Properties predicted by machine learning for possibly hypothetical materials.

We ran ML-r2SCAN on the (001) tetragonal NiPdGe surface [P4/nmm] and found that its directionally averaged tensile surface stress is 1.56 N/m.
When trigonal KAl(SO<sub>4</sub>)<sub>2</sub> [P-3] is calculated with ML-r2SCAN shifted to the HSE06 gap, the Abbe number is 91.